Surrogate-model predictions

Within ML-r²SCAN+rVV10, pyrite-type PdSb2 (111) deposited on α-W (100) is found to have a work of separation W_sep of 3.69 J m⁻².

Within ML-r²SCAN+rVV10, Pm-3m SrTiO3(100) on P-4m2 AlGaAs2(100) [zincblende (110)] is found to have a work of separation W_sep of 1 J m⁻².

cubic LaZn (110) deposited on D88 Ti5Si3 (10-10) was studied in ML-r²SCAN+rVV10, where its work of separation W_sep equals 2.85 J m⁻².

rhombohedral Sb2Te3 (0001) deposited on cubic HfO2 (111) was studied in ML-r²SCAN+rVV10, where its work of separation W_sep equals 0.31 J m⁻².

I4/m Ga2Te5(100) on Pmn21 Cu2CdSiSe4(010) was studied in ML-r²SCAN+rVV10, where its work of separation W_sep equals 0.31 J m⁻².

the TiAl (101)/V-ended A15-structured V3Si (111) interface was studied in ML-r²SCAN+rVV10 (remark: this method has passed no lab check, and failed one on pairs that react), where its work of separation W_sep equals 3.7 J m⁻².

Within ML-r²SCAN+rVV10, the Pt (001)/orthorhombic perovskite-structured LaInO3 (100) interface (remark: this method failed a lab check: a work of adhesion's change between two substrates) is found to have a work of separation W_sep of 1.89 J m⁻².

Within ML-r²SCAN+rVV10, cubic NiAl (110) deposited on tetragonal LaCuOS (001) (remark: this method failed a lab check: work of separation) is found to have a work of separation W_sep of 1.71 J m⁻².

face-centered cubic Ag (100) deposited on hexagonal YCu5 (0001) was studied in ML-r²SCAN+rVV10, where its work of separation W_sep equals 2.51 J m⁻².

trigonal Ag2F (01-11) deposited on cubic YPt3 (110) was studied in ML-r²SCAN+rVV10, where its work of separation W_sep equals 2.18 J m⁻².

P-31c Ti3O(10-11) on P63/mmc Nb2AlC(0001) was studied in ML-r²SCAN+rVV10, where its work of separation W_sep equals 4.08 J m⁻².

Within ML-r²SCAN+rVV10, CaFe2O4-type SrIn2O4 (001) deposited on SiO2 (100) [P4_12_12] is found to have a work of separation W_sep of 2.42 J m⁻².

Within ML-r²SCAN+rVV10, cubic LaS (100) deposited on tetragonal CuAu (110) is found to have a work of separation W_sep of 1.91 J m⁻².

α-Ti3SiC2 (0001) deposited on hexagonal Nb5N6 (0001) was studied in ML-r²SCAN+rVV10, where its work of separation W_sep equals 2.73 J m⁻².

P-3m1 Ni2In3(10-10) on Pnma BaCu2Se2(100) was studied in ML-r²SCAN+rVV10 (remark: this method failed a lab check: work of separation), where its work of separation W_sep equals 2.01 J m⁻².

Within ML-r²SCAN+rVV10, the Hf (0001)/SiC (110) (zinc blende type) interface (remark: this method failed its lab check) is found to have a work of separation W_sep of 4.1 J m⁻².

Within ML-r²SCAN+rVV10, cubic NaCl (100) deposited on rhombohedral La4Ti3O12 (0001) is found to have a work of separation W_sep of 0.53 J m⁻².

Within ML-r²SCAN+rVV10, Fm-3m Al(110) on Fddd Sc2Te3(001) (remark: this method failed a lab check: work of separation) is found to have a work of separation W_sep of 0.65 J m⁻².

cubic InSb (110) deposited on cubic ScPtSb (110) was studied in ML-r²SCAN+rVV10, where its work of separation W_sep equals 1.7 J m⁻².

Within ML-r²SCAN+rVV10, cubic PdCu3 (111) deposited on trigonal Ta2C (0001) is found to have a work of separation W_sep of 4.58 J m⁻².

Within ML-r²SCAN+rVV10, anti-ThCr2Si2-type La2BiO2 (103) deposited on cubic Si (110) (remark: this method failed a lab check: work of separation) is found to have a work of separation W_sep of 1.66 J m⁻².

Within ML-r²SCAN+rVV10, α-SeO2 (100) deposited on rhombohedral ZnGeO3 (0001) is found to have a work of separation W_sep of 0.42 J m⁻².

cubic ZnAl2O4 (110) deposited on double perovskite Ca3WO6 (10-1) was studied in ML-r²SCAN+rVV10, where its work of separation W_sep equals 2.48 J m⁻².

Within ML-r²SCAN+rVV10, Pt(001) on LaGaO3(100) (orthorhombic perovskite structure) (remark: this method failed a lab check: a work of adhesion's change between two substrates) is found to have a work of separation W_sep of 1.8 J m⁻².

Within ML-r²SCAN+rVV10, cubic PbS (100) deposited on half-Heusler VFeSb (110) is found to have a work of separation W_sep of 1.61 J m⁻².

Within ML-r²SCAN+rVV10, orthorhombic V3B4 (112) deposited on TiO2 (101) [I4_1/amd] (remark: this method failed a lab check: work of separation) is found to have a work of separation W_sep of 1.33 J m⁻².

hexagonal Nb4AlC3 (0001) deposited on monoclinic TaTe2 (20-1) was studied in ML-r²SCAN+rVV10, where its work of separation W_sep equals 1.85 J m⁻².

Within ML-r²SCAN+rVV10, hexagonal LaZn5 (0001) deposited on hexagonal YCu5 (11-21) is found to have a work of separation W_sep of 2.92 J m⁻².

tetragonal Fe2B (101) deposited on trigonal NiTe2 (0001) was studied in ML-r²SCAN+rVV10, where its work of separation W_sep equals 1.84 J m⁻².

tetragonal Nb5Te4 (100) deposited on C15 YRh2 (110) was studied in ML-r²SCAN+rVV10, where its work of separation W_sep equals 1.59 J m⁻².

cubic SrZrO3 (110) deposited on cubic Mg2Sn (111) was studied in ML-r²SCAN+rVV10, where its work of separation W_sep equals 0.99 J m⁻².

Within ML-r²SCAN+rVV10, Fm-3m Pd(100) on P63/mmc Hf(0001) is found to have a work of separation W_sep of 5.88 J m⁻².